# Predictions of a model fitted to DFT for possibly hypothetical materials (not first-principles results)

When AlCo₂Zr₂ in No. 71 is calculated with ML-r2SCAN meta-GGA, the plasma frequency is 3.41 eV.

When N on S's site in Bi2Te2S in R-3m is calculated with ML-r2SCAN with HSE06 band edges (remark: further charges may be stable), the transition level above valence band (0/-1) is 0.01 eV.

When CrP3O9 in P3 is calculated with ML-r2SCAN+U and HSE06, the static permittivity is 5.27.

We ran ML-G0W0 with spin-orbit coupling on GeLi₂MgTe₄ in No. 121 and found that its estimated band gap is 1.84 eV.

We ran ML-r2SCAN with HSE06 band edges on the InP(100)/TaAl₃ interface (remark: this method failed a lab check) and found that its electron barrier is 0.22 eV.

When a LiBr(100)/hexagonal MoTe₂(0001) heterostructure, lattice match 2 is calculated with ML-r2SCAN+rVV10 with HSE06 band edges, the valence offset (film less substrate) is -2.00 eV.

We ran ML-r2SCAN meta-GGA on AsCdSb in No. 33 and found that its electronic permittivity by r2SCAN is 13.7.

We ran ML-r2SCAN+rVV10 on P₂Sc₆Se₃Te in No. 12 and found that its shear modulus is 57 GPa.

We ran an ML model of the study of a defect (r2SCAN, against HSE06's band edges, with one trapped carrier's self-interaction removed) on Nb on the Hf site (Nb_Hf) in Ge₂HfN₄ in No. 12 (remark: further charges may be stable) and found that its defect's formation energy in mid-gap, under the growth that favours it is 0.79 eV.

When CuLi₂Se₄V in No. 111 is calculated with ML-r2SCAN+rVV10, the shear modulus is 8.3 GPa.

When B₆Ca₄O₁₃(1 1 0) in No. 217 (from the bulk band edges) is calculated with ML-HSE06 hybrid DFT, the ionization energy is 7.07 eV.

When P2/c ScNbO4(010) on P63/mmc WSe2(0001) is calculated with ML-r2SCAN+rVV10 with HSE06 band edges, the valence offset (film less substrate) is -2.83 eV.